# Surrogate-model predictions for real and hypothetical materials (not calculations)

When BiSbCl₈ in No. 14 is calculated with ML-DFT-r2SCAN, the magnetic moment per atom is 0.00 μB per atom.